Estimates, from a fitted model

# ML-estimated E_g [electron volts]; ML-estimated Young's modulus [GPa]; ML-estimated melting point [K]; ML-estimated shear modulus [GPa]; ML-estimated volume per atom [Å³ per atom]
CoGa₂Se₄ 1.9 62 1287 24 23.3
ScCu(PSe₃)₂ 1.5 41 1060 16 23.6
tetragonal Ag₂InAl₀.₉₇Ga₀.₀₃Se₄ (I4̄) 1.9 43 1176 16 25.6
DyAsS4 (C2/m) 2.4 50 1198 20 23.5
Rb₉LiSc₂Sb₄Se₁₁ 1.7 27 1043 10 33.5
GeLa₂O₈Y₂ 5.0 160 2144 58 14.55
Sr₅FePN₆ 1.1 100 1573 39 17.38
Sn₀.₉₈Ba₀.₀₂S 1.2 49 1119 21 24.7
CuNd0.26In0.74S2 1.6 69 1286 26 20.8
rhombohedral Se₅Fe₃ (R3̄m) 0.62 90 1163 36 17.59
CrSi0.66Ge0.34Te3 0.36 48 1020 20 26.9
BeGeP₂ 1.8 160 1633 67 17.40
Mn₄N₂Cl₃ 2.7 68 1201 26 16.65
Si₀.₀₂Ge₀.₉₈ 0.74 120 998 50 22.7
Li₁.₉₉Cu₀.₀₁SnTeO₆ 3.8 170 1485 67 10.74
orthorhombic Sc₄Li₃N₄O₁₆ (Iba2) 4.0 79 1057 31 11.15
PrSmSe₃ 1.5 79 1818 32 26.2
K₂CdBr₄ 4.3 18 762 7.1 33.9
La₂Ni₄GeP₂O₁₄ 4.0 150 1772 59 11.56
Ba₀.₈In₀.₂Ga₂GeS₆ 3.2 57 1267 22 23.4
CeNBr 2.5 74 1520 29 21.4
CdIn₂Se₃.₂S₀.₈ 1.9 42 1255 16 27.7
InSb₀.₇₅As₀.₂₅ 0.13 58 871 24 32.5
Tl₃In₃Bi₂Te₉ 0.51 39 853 15 33.4